Learned estimates of DFT results for materials that may not exist.

ML-r2SCAN predicts that SrZr₂Pt₃ intermetallic (Immm, orthorhombic) has a width of hyperbolic range of 0.000 eV.